Machine-learning estimates, not calculations

monoclinic HfO2, substitutional C on the O site in the first coordination shell of W on the Hf sublattice by ML-HSE06 => complex binding energy with E_F at the host's own trapped hole's level -2.31 eV
α-Al2O3, gallium replacing an aluminum atom paired with scandium replacing an aluminum atom by ML-predicted HSE06 => binding energy for all-neutral constituents 0.04 eV
hafnon, HfSiO4, Ga_Hf-Hf_O complex by ML-estimated HSE06 => pair binding energy at total charge -1 2.15 eV
hexagonal La2O3, As_La substitution next to Na in place of one La atom by ML-estimated HSE06 => energy lowering upon pairing, As_La(-4) + Na_La(-2) → As_La–Na_La(-6) -0.72 eV